| Formula | Space group | Theory | Normal-incidence reflectivity from ε<sub>∞</sub> |
|---|---|---|---|
| orthorhombic CaNiCoCl<sub>6</sub> | Pna2<sub>1</sub> | ML-r²SCAN+U and HSE06 | 0.079 |